Surrogate-model predictions

compound & theory & remark & work of separation [J/m²] \\
\hline
P2$_1$/m Ta$_2$Se$_3$(10$\bar{1}$) deposited on Amm2 BaTiO$_3$(010) & ML-r2SCAN+rVV10 & this method failed a lab check: work of separation & 0.7 \\
Pm$\bar{3}$m CsBr(110) deposited on P4mm PbTiO$_3$(100) & ML-r2SCAN+rVV10 & - & 0.56 \\
Pm$\bar{3}$m MgPd(111) deposited on Fm$\bar{3}$m Au(111) & ML-r2SCAN+rVV10 & - & 2.58 \\
Fd-3m YRh2(111) on I4/mmm In(101) & ML-r2SCAN+rVV10 & - & 2.91 \\
Pm$\bar{3}$m ScPt$_3$(111) deposited on P4$_2$/mnm TaO$_2$(101) & ML-r2SCAN+rVV10 & - & 3.24 \\
P6$_2$22 NbGe$_2$(10$\bar{1}$1) deposited on Pm$\bar{3}$m RuAl(111) & ML-r2SCAN+rVV10 & - & 4.7 \\
I4/mmm MoSi2(001) on Cmcm YGe3(010) & ML-r2SCAN+rVV10 & - & 2.66 \\
Fm$\bar{3}$m Pt(111) deposited on Pm$\bar{3}$m TaIr$_3$(111) & ML-r2SCAN+rVV10 & - & 5.25 \\
R$\bar{3}$c InF$_3$(01$\bar{1}$2) deposited on Cm ScAl$_3$N$_4$(010) [wurtzite (11-20)] & ML-r2SCAN+rVV10 & - & 2.56 \\
P-6m2 TaN(10-10) on F-43m Li2AgSb(100) & ML-r2SCAN+rVV10 & this method failed a lab check: work of separation & 1.35 \\
Cmcm ZrGe$_2$(010) deposited on Pm$\bar{3}$m PdCu$_3$(111) & ML-r2SCAN+rVV10 & - & 3.08 \\
Im$\bar{3}$m Na(111) deposited on P6$_3$/mmc K$_3$Sb(10$\bar{1}$0) & ML-r2SCAN+rVV10 & this method failed a lab check: work of separation & 0.39 \\